{"compound": "Ca₂Sc", "space_group": "Cmcm", "method": "ML-r2SCAN", "shear modulus μ [GPa]": 13.2}
{"compound": "Al₂BeO₆Si", "space_group": "Cmc2₁", "method": "ML-r2SCAN+U", "predicted E_gap [eV]": 5.97}
{"compound": "Hf2Au3", "space_group": "P4/nmm", "method": "ML-r2SCAN", "plasma frequency ωp [eV]": 3.10}
{"compound": "Ag₂CdSe₃SnTe", "space_group": "P1", "method": "ML-r2SCAN+rVV10", "formation energy from the elements [eV atom⁻¹]": -0.33}
{"compound": "Ge₃Mg₂O₈", "space_group": "P6₃mc", "method": "ML-r2SCAN+U and HSE06", "optical permittivity ε_opt": 3.28}
{"compound": "Na3Mg6Ga3Te4S8", "space_group": "P21/m", "method": "ML-r2SCAN+rVV10", "effective mass of holes [mₑ]": 0.86}
{"compound": "NbLa2TiN", "space_group": "P4/mmm", "method": "ML-r2SCAN", "formation energy from the elements [eV atom⁻¹]": -0.56}
{"compound": "CdSSe (Se fraction 0.1875)/InGaAs (In fraction 0.875) heterojunction, (110) orientation, at the in-plane lattice constant of InP", "method": "ML-HSE06 + spin-orbit coupling", "remark": "this method failed a lab check", "valence band discontinuity ΔEv (positive if higher in the first layer) [eV]": -1.37}